tetragonal Nb₃Co₈Cu₃Ni₄ in No. 115 by ML-r²SCAN → plasma frequency ω_p 2.8 eV
Sr2Ca15Ir3Pt in Fm-3m by ML-r²SCAN → plasma frequency ω_p 2.3 eV
tetragonal Co₂Si₃ in No. 116 by ML-r²SCAN → plasma frequency ω_p 3.4 eV
orthorhombic MgNiIn₄ in No. 63 by ML-r²SCAN → plasma frequency ω_p 5.6 eV
rhombohedral LiZrTiTaC₂S₂ in No. 166 by ML-r²SCAN → plasma frequency ω_p 3.4 eV
triclinic In₄Ge₂Bi₃ in No. 2 by ML-r2SCAN+rVV10 → plasma frequency ω_p 5.1 eV
orthorhombic SrPdZn in No. 62 by ML-r²SCAN → plasma frequency ω_p 4.2 eV
U3Cu4Ge4 in Immm by ML-r²SCAN → plasma frequency ω_p 1.8 eV
hexagonal Co₆Si₆Ni₉IrAu₁₂ in No. 189 by ML-r²SCAN → plasma frequency ω_p 3.1 eV
MgPd4Pt4 in P21/m by ML-r²SCAN → plasma frequency ω_p 4.1 eV
orthorhombic Co₃Pt₂ in No. 43 by ML-r²SCAN → plasma frequency ω_p 4.9 eV
cubic Fe₄RhPt in No. 216 by ML-r²SCAN → plasma frequency ω_p 4.7 eV